Surrogate-model predictions

ML-estimated r2SCAN run on orthorhombic hafnium oxide HfO2 in Pca21, Ag interstitial migration, polar orthorhombic, +2 charge state finished: migration barrier = 1.66 eV
ML-predicted HSE06 run on aluminum arsenide AlAs, Ge interstitial migration, +2 charge state finished: migration barrier = 1.49 eV
estimated r2SCAN run on ZrO2 in P21/c, Lu migration by the vacancy mechanism, monoclinic, on Zr's site, paired with a vacancy of Zr, charge -5 finished: migration barrier = 2.59 eV
ML-predicted r2SCAN run on cubic calcium fluoride CaF2 in Fm-3m, In interstitial migration, fluorite-type, +3 charge state finished: migration barrier = 2.39 eV
ML-estimated r2SCAN run on Ge, Ru interstitial migration, +2 charge state finished: migration barrier = 0.91 eV
surrogate HSE06 run on Y3Al5O12 in Ia-3d, Zr migration by the interstitial mechanism, garnet, charge +2 finished: migration barrier = 1.21 eV
estimated HSE06 run on gallium arsenide GaAs, Ta interstitial migration, neutral finished: migration barrier = 1.65 eV
ML-predicted r2SCAN run on monoclinic gallium oxide Ga2O3 in C2/m, Sr interstitial migration, β-phase, +2 charge state finished: migration barrier = 0.86 eV
estimated r2SCAN run on indium phosphide InP, Sc interstitial migration, +3 charge state finished: migration barrier = 1.61 eV
ML-HSE06 run on zinc oxide ZnO, As interstitial migration, -1 charge state finished: migration barrier = 1.08 eV
ML-predicted HSE06 run on cubic copper oxide Cu2O in Pn-3m, Ti interstitial migration, cuprite, +1 charge state finished: migration barrier = 0.45 eV
ML-estimated r2SCAN run on tetragonal HfO4Si in I41/amd, Sb interstitial migration, zircon-type, +5 charge state finished: migration barrier = 1.89 eV